Sr3In2(HPO3)6 in #148
functional: ML-HSE06
predicted electronic band gap: 6.61 eV

C14H13BrO4 in #2
functional: ML-HSE06
predicted electronic band gap: 3.81 eV

Sr2Bi4Se5O18 in #41
functional: ML-HSE06
predicted electronic band gap: 4.54 eV

TaNiS3 in #11
functional: ML-HSE06
predicted electronic band gap: 0.00 eV

TlAcSe2 in P4/mmm
functional: ML-HSE06 with spin-orbit coupling
predicted electronic band gap: 0.92 eV

Ba6Np3GaBiPt3O21 in #2
functional: ML-HSE06
predicted electronic band gap: 2.46 eV

ScAgS2 in #19
functional: ML-GW (G0W0 from r2SCAN)
predicted electronic band gap: 2.22 eV

Rb2ScAlS4 in #14
functional: ML-HSE06
predicted electronic band gap: 3.88 eV

C16H40CuO14 in I4/m
functional: ML-HSE06
predicted electronic band gap: 3.74 eV

ZnGaSnS4 in Imma
functional: ML-HSE06
predicted electronic band gap: 0.00 eV

Sc2Pt4MnP3 in #115
functional: ML-HSE06
predicted electronic band gap: 0.00 eV

CaAl12O19 in P63mc
functional: ML-DD-r2SCANH with spin-orbit coupling
predicted electronic band gap: 8.47 eV

Sr4GeTe2 in #122
functional: ML-HSE06
predicted electronic band gap: 1.51 eV

SrNiPu2N4 in Cmcm
functional: ML-HSE06
predicted electronic band gap: 0.07 eV

KCd2AlO4 in #121
functional: ML-HSE06
predicted electronic band gap: 2.74 eV

Mg3AlN3 in #194
functional: ML-PBE0
predicted electronic band gap: 3.20 eV

Cr2BiTiS4 in #31
functional: ML-HSE06
predicted electronic band gap: 0.04 eV

Ta12VO33 in #5
functional: ML-HSE06
predicted electronic band gap: 0.23 eV

FrOsC3O3Br3 in #14
functional: ML-HSE06
predicted electronic band gap: 4.43 eV

In6Te3P2S3 in C2/m
functional: ML-G0W0 with spin-orbit coupling
predicted electronic band gap: 1.16 eV

C9H7ClN2Se2 in #4
functional: ML-HSE06
predicted electronic band gap: 2.83 eV

Rb4Ge(P2S6)2 in #15
functional: ML-HSE06
predicted electronic band gap: 3.24 eV

SiAs2S5 in #113
functional: ML-HSE06
predicted electronic band gap: 2.77 eV

BiICl2 in #11
functional: ML-HSE06+D3
predicted electronic band gap: 3.07 eV

RhPSe in #198
functional: ML-DD-r2SCANH with spin-orbit coupling
predicted electronic band gap: 1.63 eV

Li3MgCoPN in #146
functional: ML-GW (G0W0 from r2SCAN)
predicted electronic band gap: 0.67 eV

Ni9Sn3O2 in #164
functional: ML-HSE06 with spin-orbit coupling
predicted electronic band gap: 0.00 eV

Tl2MoBr2F4 in #2
functional: ML-HSE06
predicted electronic band gap: 1.74 eV

LiRh(SO4)2 in #147
functional: ML-HSE06
predicted electronic band gap: 4.06 eV

Al2V2Cl5 in #160
functional: ML-HSE06
predicted electronic band gap: 1.32 eV

LaRh2As in #62
functional: ML-HSE06
predicted electronic band gap: 0.00 eV

AlPaTiO6 in #163
functional: ML-HSE06
predicted electronic band gap: 4.36 eV